Predictions of a model fitted to DFT for materials that may not exist (not first-principles results):

- InGaP2 (I-42d), antisite P on the In sublattice: ML-DD-RSH-CAM (remark: further charges may be stable) transition level below conduction band (+1/0) 0.83 eV
- BaPt2Se3 (P41212), La dopant on a Ba site: ML-r2SCAN with HSE06 band edges (remark: further charges may be stable) transition level below conduction band (+1/0) 0.03 eV
- La2Ti3O8I2 (Pbcn), N dopant on an O site: ML-HSE06 hybrid DFT (remark: further charges may be stable) transition level below conduction band (+1/0) 2.41 eV
- Cd3SiO5 (P4/nmm), Sn on Si's site: ML-HSE06 hybrid DFT (remark: further charges may be stable) transition level below conduction band (+1/0) 1.83 eV
- Cu2CdGeSe2S2 (Fmm2), Sm dopant on a Cd site: ML-r2SCAN with HSE06 band edges (remark: further charges may be stable; 4f levels left out) transition level below conduction band (+1/0) 0.00 eV
- YSiAsO6 (P-1), O-site vacancy: ML-DD-RSH-CAM (remark: further charges may be stable) transition level below conduction band (+1/0) 4.18 eV
- Zn3BeO4 (Pmn21), Al dopant on a Zn site: ML-HSE06 hybrid DFT (remark: further charges may be stable) transition level below conduction band (+1/0) 0.04 eV
- Cd3ZnTe4 (I-42m), Ni dopant on a Zn site: ML-r2SCAN+rVV10 with HSE06 band edges (remark: further charges may be stable) transition level below conduction band (+1/0) 1.66 eV
- BaZrO3 (R-3c), F dopant on an O site: ML-HSE06 hybrid DFT (remark: further charges may be stable) transition level below conduction band (+1/0) 0.00 eV
- zircon-type HoAsO4, N dopant on an O site: ML-r2SCAN with HSE06 band edges (remark: further charges may be stable; 4f levels left out) transition level below conduction band (+1/0) 4.59 eV
- double perovskite La2ZnPtO6, Al dopant on a Zn site: ML-r2SCAN with HSE06 band edges (remark: further charges may be stable) transition level below conduction band (+1/0) 0.87 eV
- AgSrInSe3 (Cm), Sr on Ag's site: ML-r2SCAN+rVV10 with HSE06 band edges (remark: further charges may be stable) transition level below conduction band (+1/0) 0.02 eV
- Cu2CdSnSe2S2 (C2), Zn on Cu's site: ML-r2SCAN with HSE06 band edges (remark: further charges may be stable) transition level below conduction band (+1/0) 0.00 eV
- Mg2SnSiP4 (Pmc21), Al dopant on a Sn site: ML-HSE06 hybrid DFT (remark: further charges may be stable) transition level below conduction band (+1/0) 2.03 eV
- HgCd2S3 (Cc), Sn on Cd's site: ML-HSE06 hybrid DFT (remark: further charges may be stable) transition level below conduction band (+1/0) 0.04 eV
- Ga2AsP (P-4m2), O dopant on a P site: ML-DD-RSH-CAM (remark: further charges may be stable) transition level below conduction band (+1/0) 0.88 eV
- GeSe2 (Fdd2), P dopant on a Ge site: ML-DD-RSH-CAM (remark: further charges may be stable) transition level below conduction band (+1/0) 1.15 eV
- YBiO4 (P2/c), F dopant on an O site: ML-HSE06 hybrid DFT (remark: further charges may be stable) transition level below conduction band (+1/0) 0.04 eV
- Hf2N2S (P-3m1), Cl dopant on a S site: ML-r2SCAN with HSE06 band edges (remark: further charges may be stable) transition level below conduction band (+1/0) 0.00 eV
- CaGeO3 (Pnma), Cl dopant on an O site: ML-r2SCAN with HSE06 band edges (remark: further charges may be stable) transition level below conduction band (+1/0) 0.01 eV
- AgCu2PSe4 (I-42m), Rh on Cu's site: ML-r2SCAN with HSE06 band edges (remark: further charges may be stable) transition level below conduction band (+1/0) 0.68 eV
- InAlAs2 (R3m), Nb dopant on an In site: ML-r2SCAN+rVV10 with HSE06 band edges (remark: further charges may be stable) transition level below conduction band (+1/0) 0.96 eV
- Be2Ge2As3P (C2), Sb dopant on a Ge site: ML-DD-RSH-CAM (remark: further charges may be stable) transition level below conduction band (+1/0) 0.11 eV
- ZnSe (F-43m), Se-site vacancy: ML-HSE06 hybrid DFT (remark: further charges may be stable) transition level below conduction band (+1/0) 0.99 eV
- LaV3O9 (P21/m), Si dopant on a vanadium site: ML-r2SCAN with HSE06 band edges (remark: further charges may be stable) transition level below conduction band (+1/0) 3.25 eV
- Nb2Pt3O8 (Pbam), interstitial Pt: ML-HSE06 hybrid DFT (remark: further charges may be stable) transition level below conduction band (+1/0) 0.74 eV
- Ho2Lu4Mo3O18 (Pnma), Cl on O's site: ML-r2SCAN with HSE06 band edges (remark: further charges may be stable; 4f levels left out) transition level below conduction band (+1/0) 1.21 eV
- AlRe3O12 (C2/c), Re-site vacancy: ML-HSE06 hybrid DFT (remark: further charges may be stable) transition level below conduction band (+1/0) 2.29 eV
- CdZn3Te4 (Pmn21), antisite Te on the Zn sublattice: ML-HSE06 hybrid DFT (remark: further charges may be stable) transition level below conduction band (+1/0) 1.68 eV
- CdZnO2 (Pna21), H interstitial: ML-HSE06 hybrid DFT (remark: further charges may be stable) transition level below conduction band (+1/0) 0.00 eV
- Y4SeS5 (C2/m), Br dopant on a Se site: ML-r2SCAN with HSE06 band edges (remark: further charges may be stable) transition level below conduction band (+1/0) 0.04 eV
- NaNO (P21/c), F dopant on an O site: ML-r2SCAN with HSE06 band edges (remark: further charges may be stable) transition level below conduction band (+1/0) 3.60 eV